Machine-learning estimates, not calculations

- MoB2(01-12) [R-3m] grown on PtGe(001) [Pnma]: surrogate r2SCAN+rVV10 ideal work of separation (W_sep) 2.6 J/m^2
- NbP(103) [I41md] grown on K(100) [Im-3m]: surrogate r2SCAN+rVV10 ideal work of separation (W_sep) 1.1 J/m^2
- I4/mmm TiH2(101) on Pm-3m YAg(100): surrogate r2SCAN+rVV10 ideal work of separation (W_sep) 2.2 J/m^2
- Cu3Au(100) [Pm-3m] grown on GaSb(100) [F-43m]: surrogate r2SCAN+rVV10 (remark: this method failed a lab check: work of separation) ideal work of separation (W_sep) 2 J/m^2
- NiAl(110) [Pm-3m] grown on BiOI(001) [P4/nmm]: surrogate r2SCAN+rVV10 (remark: this method failed a lab check: work of separation) ideal work of separation (W_sep) 0.3 J/m^2
- C2/c SrSiO3(10-1) on P-62m CaAgAs(10-10): surrogate r2SCAN+rVV10 ideal work of separation (W_sep) 0.9 J/m^2
- Fd-3m YRh2(100) on P4/nmm CaHBr(001): surrogate r2SCAN+rVV10 (remark: this method failed a lab check: work of separation) ideal work of separation (W_sep) 0.5 J/m^2
- HfSiO4(101) [I41/amd] grown on Se(10-10) [P3121]: surrogate r2SCAN+rVV10 ideal work of separation (W_sep) 0.6 J/m^2
- TbMg(100) [Pm-3m] grown on TaNi3(001) [Pmmn]: surrogate r2SCAN+rVV10 ideal work of separation (W_sep) 3.5 J/m^2
- Zn(0001)/Al-terminated LiAlO2(101) stack: surrogate r2SCAN+rVV10 (remark: this method failed a lab check: a work of adhesion's change between two substrates) separation work 0.8 J/m^2
- Sc5Si3(10-10) [P63/mcm] grown on ScSe(100) [Fm-3m]: surrogate r2SCAN+rVV10 ideal work of separation (W_sep) 1.5 J/m^2
- HfGe2(021) [Cmcm] grown on CdS(110) [F-43m]: surrogate r2SCAN+rVV10 (remark: this method failed a lab check: work of separation) ideal work of separation (W_sep) 0.6 J/m^2
- TaB2(0001) [P6/mmm] grown on Rb2PbCl6(111) [Fm-3m]: surrogate r2SCAN+rVV10 (remark: this method failed a lab check: work of separation) ideal work of separation (W_sep) 2.4 J/m^2
- SrMg2As2(0001) [P-3m1] grown on Ag2GeS3(010) [Cmc21]: surrogate r2SCAN+rVV10 ideal work of separation (W_sep) 0.9 J/m^2
- CaCrO4(100) [I41/amd] grown on V2O5(001) [P21/m]: surrogate r2SCAN+rVV10 ideal work of separation (W_sep) 0.4 J/m^2
- Li(110) [Im-3m] grown on TiSi2(001) [Cmcm]: surrogate r2SCAN+rVV10 ideal work of separation (W_sep) 1.9 J/m^2
- Co2Si(101) [Pnma] grown on Ta2B(101) [I4/mcm]: surrogate r2SCAN+rVV10 ideal work of separation (W_sep) 5.4 J/m^2
- LaCrO3(001) [Pnma] grown on AlP(110) [F-43m]: surrogate r2SCAN+rVV10 ideal work of separation (W_sep) 2.2 J/m^2
- CaMg2N2(0001) [P-3m1] grown on HfGeO4(112) [I41/a]: surrogate r2SCAN+rVV10 ideal work of separation (W_sep) 2.1 J/m^2
- P63/mmc Co(10-10) on R-3m BaSiF6(11-20): surrogate r2SCAN+rVV10 (remark: this method failed a lab check: work of separation) ideal work of separation (W_sep) 0.4 J/m^2
- I4/mcm Nb5Si3(100) on Fm-3m Al(100): surrogate r2SCAN+rVV10 ideal work of separation (W_sep) 3.6 J/m^2
- CuSbS2(001) [Pnma] grown on SiSe2(110) [Ibam]: surrogate r2SCAN+rVV10 ideal work of separation (W_sep) 0.2 J/m^2
- CaMg2Bi2(0001) [P-3m1] grown on HfSe2(0001) [P-3m1]: surrogate r2SCAN+rVV10 ideal work of separation (W_sep) 0.4 J/m^2
- TiB(101) [Pnma] grown on WB2(0001) [P63/mmc]: surrogate r2SCAN+rVV10 ideal work of separation (W_sep) 5.6 J/m^2
- Cu(100) [Fm-3m] grown on Na2Te(111) [Fm-3m]: surrogate r2SCAN+rVV10 (remark: this method failed a lab check: work of separation) ideal work of separation (W_sep) 0.7 J/m^2
- Co(110) [Fm-3m] grown on Sr2Sn(100) [Pnma]: surrogate r2SCAN+rVV10 (remark: this method failed a lab check: work of separation) ideal work of separation (W_sep) 1.8 J/m^2
- BaMg2P2(10-11) [P-3m1] grown on BaAgP(10-10) [P63/mmc]: surrogate r2SCAN+rVV10 ideal work of separation (W_sep) 0.8 J/m^2
- P6222 TaGe2(10-10) on Pm-3m ZrRu(110): surrogate r2SCAN+rVV10 ideal work of separation (W_sep) 3.5 J/m^2
- Ca(001)/LaInO3(100) stack: surrogate r2SCAN+rVV10 (remark: this method failed a lab check: a work of adhesion's change between two substrates) separation work 2.1 J/m^2
- P-31m Ta2N(10-10) on P6422 TaSi2(10-11): surrogate r2SCAN+rVV10 ideal work of separation (W_sep) 3.8 J/m^2
- PrPt2(111) [Fd-3m] grown on NbGe2(0001) [P6222]: surrogate r2SCAN+rVV10 ideal work of separation (W_sep) 3.1 J/m^2
- YbIn(110) [Pm-3m] grown on ScTaO4(010) [P2/c]: surrogate r2SCAN+rVV10 (remark: this method failed a lab check: work of separation) ideal work of separation (W_sep) 1.6 J/m^2